crystal & functional & GB segregation free energy [eV] \\
\hline
Cl dissolved in Mo at 400 K & ML-DFT (r2SCAN) & -2.27 \\
Be in Mo at 450 K & ML-DFT (r2SCAN) & -1.36 \\
N in Pt at 600 K & ML-DFT (r2SCAN) & -0.37 \\
Ta dissolved in Au at 850 K & ML-DFT (r2SCAN) & -0.15 \\
Y solute in hcp Co at 500 K & ML-DFT (r2SCAN) & -1.38 \\
Pt in Ir at 850 K & ML-DFT (r2SCAN) & -0.31 \\
O in Cu at 500 K & ML-DFT (r2SCAN) & -0.87 \\
Fe in Pt at 600 K & ML-DFT (r2SCAN) & 0.08 \\
Ni dissolved in Rh at 500 K & ML-DFT (r2SCAN) & -0.20 \\
Fe in Ag at 700 K & ML-DFT (r2SCAN) & -0.10 \\
Fe dissolved in Pt at 750 K & ML-DFT (r2SCAN) & 0.09 \\
F dissolved in Cu at 850 K & ML-DFT (r2SCAN) & -0.90 \\
O dissolved in Pt at 650 K & ML-DFT (r2SCAN) & -0.50 \\
Sn in Au at 400 K & ML-DFT (r2SCAN) & -0.36 \\
As dissolved in Ti at 550 K & ML-DFT (r2SCAN) & -0.47 \\
N dissolved in Cu at 700 K & ML-DFT (r2SCAN) & -0.59 \\
I in Ir at 700 K & ML-DFT (r2SCAN) & -1.78 \\
P dissolved in Mo at 850 K & ML-DFT (r2SCAN) & -1.76 \\
Re dissolved in Ni at 650 K & ML-DFT (r2SCAN) & -0.16 \\
W dissolved in Pt at 550 K & ML-DFT (r2SCAN) & -0.04 \\
Zr in Ti at 800 K & ML-DFT (r2SCAN) & -0.16 \\
B dissolved in Al at 500 K & ML-DFT (r2SCAN) & -0.84 \\
Pb dissolved in Pt at 400 K & ML-DFT (r2SCAN) & -0.62 \\
Ru in Al at 650 K & ML-DFT (r2SCAN) & -0.48 \\